Machine-learning estimates, not calculations

monoclinic HfO2 (P21/c), Mn on Hf's site next to interstitial Cr | ML-HSE (remark: shallow levels aren't counted) | transition level below conduction band (+5/+4) 5.59 eV